Calculated results with some random noise added

## α-Al2O3 in R-3c, La atom occupying an Al site paired with a La_Al substitution
approximate HSE06 results
binding energy at E_F = mid-gap: 0.38 eV

## rhombohedral LaAlO3 in R-3c, vacancy on the Al sublattice next to the Ca_La substitutional defect
approximate HSE06 results
remark: the host may rearrange around Ca_La–v_Al(0); the host may rearrange around v_Al(+1)
binding energy of the pair in charge state 0: 0.92 eV

## polar orthorhombic HfO2, H atom at an interstitial site paired with an O_i interstitial
approximate HSE06 results
binding energy (positive if they attract) (Fermi level at the conduction band's bottom): 0.14 eV

## diamond cubic Si, Sn_Si substitution paired with an extra, interstitial N atom
approximate HSE06 results
Fermi-level-dependent binding energy at the conduction band's bottom: 0.41 eV

## bixbyite In2O3 in Ia-3, O at an interstitial site in the first coordination shell of W substituting for In
approximate HSE06 results
binding energy (Fermi level at the host's own trapped hole's level): -0.64 eV

## cubic diamond (C), O_C substitutional defect immediately neighbouring one Sn atom in place of a host C atom
approximate HSE06 results
binding energy evaluated at the conduction band's bottom: 5.07 eV

## wurtzite GaN in P63mc, complex of a Fe_Ga substitution and a N atom at an interstitial site
approximate HSE06 results
energy gain upon Fe_Ga(0) + N_i(-1) → Fe_Ga–N_i(-1): 1.14 eV

## wurtzite AlN, vacancy of Al next to a vacancy of N
approximate HSE06 results
remark: v_Al can rearrange into a lower defect
association energy for v_Al(-1) + v_N(+1) → v_Al–v_N(0): 2.71 eV

## hexagonal La2O3 in P-3m1, missing La atom next to a V_O vacancy
approximate HSE06 results
remark: v_La–v_O(-5) may not be converged
binding energy for E_F pinned at the conduction band's bottom: -0.88 eV

## HfZrO4 in Pc, Al occupying one Zr site and Si on the Hf sublattice on neighbouring sites, an ordered alloy
approximate HSE06 results
remark: some electrons of Al_Zr–Si_Hf(-2) may be the host's own
binding energy for Al_Zr(-1) + Si_Hf(-1) → Al_Zr–Si_Hf(-2): 0.04 eV

## 2H-WSe2 in P63/mmc, W monovacancy with the N_Se substitutional defect as its nearest neighbour
approximate HSE06 results
fixed-charge binding energy for N_Se(-1) + v_W(-2) → N_Se–v_W(-3): -0.44 eV

## bixbyite Sc2O3, complex of F at an O site and a Zr_Sc substitution
approximate HSE06 results
binding energy (attraction positive) for F_O(+1) + Zr_Sc(-1) → F_O–Zr_Sc(0): 0.66 eV

## alpha-quartz GeO2, nitrogen in place of one oxygen atom paired with a H_i interstitial
approximate HSE06 results
binding energy (positive if they attract) (N_O(+1) + H_i(+1) → N_O–H_i(+2)): -0.94 eV

## β-Ga2O3, In on Ga's site next to a vacancy of O
approximate HSE06 results
binding energy (positive if they attract) (In_Ga(0) + v_O(0) → In_Ga–v_O(0)): 0.36 eV

## cubic BAs in F-43m, C on As's site next to a vacancy of B
approximate HSE06 results
binding energy (positive if they attract) (C_As(-1) + v_B(0) → C_As–v_B(-1)): 0.43 eV

## beta-Si3N4 in P63/m, C_N-O_i complex
approximate HSE06 results
remark: the host may rearrange around C_N–O_i(-3); the host may rearrange around O_i(-2)
binding energy when E_F lies at the conduction band's bottom: -0.58 eV

## α-quartz SiO2, Mg-on-Si substitution directly beside C at a site normally held by Si
approximate HSE06 results
remark: C_Si–Mg_Si can rearrange into a lower defect; the host may rearrange around Mg_Si(0)
charge-neutral pair binding energy: 1.5 eV

## MgO in Fm-3m, B on Mg's site next to Ti on Mg's site
approximate HSE06 results
remark: B_Mg–Ti_Mg can rearrange into a lower defect
binding energy (attraction positive) for B_Mg(+1) + Ti_Mg(+2) → B_Mg–Ti_Mg(+3): 0.1 eV

## CuAu-I ordered InGaAs2 in P-4m2, Be on Ga's site next to a vacancy of Ga, an ordered alloy
approximate HSE06 results
remark: Be_Ga–v_Ga(-1) can rearrange into a lower defect; Be_Ga–v_Ga can rearrange into a lower defect; v_Ga can rearrange into a lower defect
fixed-charge binding energy for Be_Ga(-1) + v_Ga(-1) + h⁺ → Be_Ga–v_Ga(-1): -0.1 eV

## 4H-SiC, substitutional P on the Si sublattice paired with a H atom at an interstitial site
approximate HSE06 results
pair binding energy at total charge 0: 0.75 eV